Estimated by a model fitted to DFT

With estimated r²SCAN+rVV10, we obtain for YSi2(11-20) (P6/mmm) with a Nb(111) (Im-3m) overlayer a separation work of 3.11 J m-2. Calculations on I-43d Y2C3(110) on P-6m2 WC(10-10) with estimated r²SCAN+rVV10 yield a separation work of 3.19 J m-2.